According to ML-r²SCAN, a TlLiSiO₄(120) slab (P4/m, tetragonal) has a surface energy σ of 0.77 J/m^2.
At the ML-r²SCAN level, a ScFe₃O₆(111) slab (Ia3̄, cubic) shows a surface energy σ of 1.07 J/m^2.
At the ML-r2SCAN+rVV10 level, the (100) surface of RbNbS5 (P21/c) shows a surface energy σ of 0.21 J/m^2.
According to ML-r²SCAN, an In₂Y₉La(112̄6) slab (R3̄m, rhombohedral) has a surface energy σ of 1.02 J/m^2.
According to ML-r2SCAN+D4, the (001) surface of Sn4Bi3Te (Pmmn) has a surface energy σ of 0.32 J/m^2.
At the ML-r²SCAN level, a CuNi₁₂Cr₃(112) slab (P4/mmm, tetragonal) shows a surface energy σ of 2.26 J/m^2.
According to ML-r²SCAN, an olivine-type Mn₂GeSe₄(001) slab has a surface energy σ of 0.37 J/m^2.
According to ML-r2SCAN+rVV10, a Pd₂ZnCdSm₄O₁₂(001) slab (P2₁/m, monoclinic) has a surface energy σ of 1.63 J/m^2.
According to ML-r²SCAN, a SnScPb₂NaSe₅(011̄5) slab (R3m, rhombohedral) has a surface energy σ of 0.32 J/m^2.
According to ML-r²SCAN, a HfFeSr₂O₆(110) slab (Fm3̄m, cubic) has a surface energy σ of 1.23 J/m^2.
According to ML-r²SCAN, the (001) surface of La2AlGa19Ir15Rh3 (Pm) has a surface energy σ of 1.38 J/m^2.
At the ML-r2SCAN+U+rVV10 level, a Mn₃GeBr₈(101̄1) slab (R3̄m, rhombohedral) shows a surface energy σ of 0.28 J/m^2.